At the ML-r2SCAN+rVV10 level, the single-layer BiOBr/Ta(110) interface shows a unrelaxed work of separation of 0.65 J/m².
According to ML-r2SCAN+rVV10, the single-layer SnSe/Ga(010) interface has a unrelaxed work of separation of 1.05 J/m².
According to ML-r2SCAN+rVV10, monolayer GaSe on Ta(110) has a unrelaxed work of separation of 4.20 J/m².
According to ML-r2SCAN+rVV10, monolayer HfSe2 on Sn(101) has a unrelaxed work of separation of 0.39 J/m².
According to ML-r2SCAN+rVV10, the single-layer GaS/Sn(101) interface has a unrelaxed work of separation of 0.27 J/m².
According to ML-r2SCAN+rVV10, the single-layer GaSe/Pd(111) interface has a unrelaxed work of separation of 1.13 J/m².
According to ML-r2SCAN+rVV10, monolayer MoS2 on WSi2(110) has a unrelaxed work of separation of 0.95 J/m².
According to ML-r2SCAN+rVV10, the single-layer WSe<sub>2</sub>/Re(0001) interface has a unrelaxed work of separation of 1.17 J/m².